Estimates from a network trained on simulations (not simulated directly):

With ML-r²SCAN+rVV10 with HSE06 band edges, we obtain for the cubic iron monosilicide (100)/rhombohedral alumina(0001) interface, fit 2 a valence band offset of FeSi with respect to Al2O3 of 2.99 eV.
Calculations on I4/mmm PbF4(001) on Imma Ca3GeO(121) with ML-r²SCAN+rVV10 with HSE06 band edges yield a valence band offset of PbF4 with respect to Ca3GeO of -3.75 eV.
Calculations on the PbFCl-type lanthanum fluorosulfide (001)/tetragonal copper gallium sulfide (110) interface with ML-r²SCAN+rVV10 with HSE06 band edges yield a valence band offset of LaSF with respect to CuGaS2 of -1.52 eV.
Calculations on the rhombohedral antimony telluride (0001)/hexagonal indium nitride (0001)A interface with ML-r²SCAN+rVV10 with HSE06 band edges yield a valence band offset of Sb2Te3 with respect to InN of 1.39 eV.
With ML-r²SCAN+rVV10 with HSE06 band edges, we obtain for P3121 BaZnO2(0001) on P63/mmc MoSe2(0001), fit 2 a valence band offset of BaZnO2 with respect to MoSe2 of -0.34 eV.
With ML-r²SCAN+rVV10 with HSE06 band edges, we obtain for the orthorhombic silicon diselenide (100)/α-SeO2(100) interface a valence band offset of SiSe2 with respect to SeO2 of 2.99 eV.
Calculations on the orthorhombic bismuth tantalate (110)/silica(100) [I-42d] interface with ML-r²SCAN+rVV10 with HSE06 band edges yield a valence band offset of BiTaO4 with respect to SiO2 of 1.37 eV.
With ML-r²SCAN+rVV10 with HSE06 band edges, we obtain for the trigonal zirconium disulfide (0001)/tetragonal platinum(II) sulfide (101) interface a valence band offset of ZrS2 with respect to PtS of -0.85 eV.
With ML-r²SCAN+rVV10 with HSE06 band edges, we obtain for the tetragonal cadmium tin phosphide (101)/cubic gallium arsenide (111)B interface a valence band offset of CdSnP2 with respect to GaAs of -0.46 eV.
With ML-r²SCAN+rVV10 with HSE06 band edges, we obtain for the rhombohedral RbYS2(10-11)/monoclinic alumina(100) interface a valence band offset of RbYS2 with respect to Al2O3 of 2.05 eV.
With ML-r²SCAN+rVV10 with HSE06 band edges, we obtain for the hexagonal molybdenum diselenide (0001)/hexagonal molybdenum ditelluride (0001) interface a valence band offset of MoSe2 with respect to MoTe2 of -0.18 eV.
Calculations on the orthorhombic scandium(III) telluride (001)/orthorhombic calcium stannate (100) interface with ML-r²SCAN+rVV10 with HSE06 band edges yield a valence band offset of Sc2Te3 with respect to CaSnO3 of 3.68 eV.